Values estimated by a neural network for materials that may not exist.

At the ML-r²SCAN level, Zr and V on each other's sites in Hf3Zr2V2Co2Ru (Imm2) (charge: 0) shows a ΔE for site exchange of a nearby atom pair of 0.7 eV.